# Values estimated by a neural network for real and hypothetical materials

[ML-DFT-r2SCAN] tetragonal Pt8Al2Si (I4/mmm, #139): shear modulus = 79 GPa